Calculated results with some random noise added

With approximate HSE06, we obtain for the Ti_Hf-H_i pair in monoclinic HfO2 a ε(-2/-3) above the valence band maximum of 5.85 eV.